Estimates, from a fitted model

For each compound: ML-estimated volume per atom [Å³]; ML-estimated bulk modulus K [GPa]; ML-estimated thermal conductivity κ [W/(cm K)]
Na2CuHfSi2O7F2 (P21/c) = 12.26 88 0.024
ErTaCr₃Co₆O₂₂ = 12.00 102 0.040
Na2NiFeN6Pb6 = 18.18 49.4 0.019
Zn₂Cr₂O₅ = 10.43 181 0.054
CuBi₆H₆Fe₂S₁₀N = 18.47 39.5 0.009
DyFe₃Pb₂S₈ = 21.4 51 0.012
CaPd₄In₈ = 20.7 85 0.29
NaSc₀.₃Lu₀.₇Te₂ = 29.9 32.9 0.013
WC₄ClO₄ = 17.67 14.5 0.048
BaH₅Br₀.₉₂Cl₀.₀₈O₃ = 12.32 28.4 0.012
Fe₀.₂₃Cr₀.₇₇Sb₂ = 21.9 85 0.026
Na₂P₂SO₇ = 13.22 39.3 0.015
Br₉Li₃Y₂ = 27.7 18.0 0.0076
GaSeI = 31.9 20.4 0.018
Ca₀.₂₅Ce₀.₇₅ = 38.0 18.5 0.10
ScH3NI3 = 24.3 12.9 0.015
Sr₃₁Ga₂₀ = 35.8 26.1 0.025
Cs₉EuSe₁₄ = 38.3 15.5 0.0049
CaH₆B₆N₄ = 9.89 33.3 0.047
Cu0.1Pt0.9 = 14.72 270 0.63
PbH₂C₆SO₄ = 12.72 23.1 0.017
Li₃Ce₂C₄O₁₂F = 10.77 81 0.023
Ce₆Co₄Pt₁₃ = 17.99 147 0.033
NaSrH3Pd = 14.75 37.0 0.022
TlSrCO3F = 16.04 47.0 0.009
Ge₂H₆O = 12.83 8.6 0.039
GeH₈Hf₄Tc₂O₂ (C2/c, No. 15) = 9.73 137 0.10
CsB₉CBr₅O₅ = 21.1 14.8 0.026
Cs₃ZnH₅ = 24.0 10.8 0.013
In₃V = 20.7 75 0.029
BaAgAlTe3 = 31.6 30.7 0.0063
CuSeP = 19.44 73 0.030